Q: What does ML-r²SCAN give for the (120) facet of Y₂TiMoO₈ (#82)?
A: The specific surface energy is 1.1 J m⁻².

Task: estimate the ML-r2SCAN+rVV10 result for a-Si₄₈As₂₅Te₂₇ (at.%) (remark: a learned potential made the glass).
Answer: formation energy 0.1 eV atom⁻¹

Task: estimate the ML-HSE06+SOC result for an In₀.₃₁₂₅Al₀.₆₈₇₅As₀.₅₆₂₅P₀.₄₃₇₅/Ge₀.₉₆₈₇₅Si₀.₀₃₁₂₅ heterostructure on a (001) GaAs substrate (remark: this method failed a lab check).
Answer: valence band step from Si₀.₀₃₁₂₅Ge₀.₉₆₈₇₅ to In₀.₃₁₂₅Al₀.₆₈₇₅As₀.₅₆₂₅P₀.₄₃₇₅ -1.1 eV

Task: estimate the ML-r2SCAN, quasi-harmonic to first order result for RhZnSn (#129).
Answer: mean linear thermal expansion coefficient at 300 K from r2SCAN 14 ×10⁻⁶ K⁻¹

Task: estimate the ML-r²SCAN result for LaTa₂V₅W₄ (#1).
Answer: shear modulus G 56 GPa

Task: estimate the ML-r2SCAN with hybrid band edges result for an a-B₀.₆Sc₀.₄Se₁.₅ gate dielectric on 4H-SiC (remark: a learned potential made the glass; this method failed a lab check).
Answer: conduction band step from 4H-SiC to B₀.₆Sc₀.₄Se₁.₅ 0.8 eV

Task: estimate the ML-HSE result for MgSbW2O7 (I212121).
Answer: estimated band gap E_g 0.7 eV

Q: What does ML-r²SCAN give for Ta₃Ti deposited on a-HfSiO₄ (remark: a learned potential made the glass)?
A: The ideal work of separation with unrelaxed surfaces is 2.6 J m⁻².

Task: estimate the ML-HSE06+SOC result for an InP/Al₀.₅₆₂₅Ga₀.₄₃₇₅As₀.₁₂₅Sb₀.₈₇₅ heterostructure on a (001) InAs substrate (remark: this method failed a lab check).
Answer: valence band step from Al₀.₅₆₂₅Ga₀.₄₃₇₅As₀.₁₂₅Sb₀.₈₇₅ to InP -0.6 eV

Task: estimate the ML-r2SCAN+rVV10 with HSE06 band edges result for substitutional Fe on the Co site (Fe(Co)) in Co₄Sb₉As₃ (#146) (Δμ at the growth limit of lowest defect ΔH_f) (remark: further charges may be stable).
Answer: midgap formation energy 0.7 eV

Task: estimate the ML-r²SCAN result for La5Co2Ag (I4/mcm).
Answer: estimated band gap E_g 0.0 eV

Q: What does ML-r2SCAN with HSE06's shift give for a-Si₀.₈₂Y₀.₁₂Al₀.₀₆O₀.₂N₁.₁₄ (remark: a learned potential made the glass; this method failed a lab check)?
A: The estimated band gap energy by the Tauc method is 4.4 eV.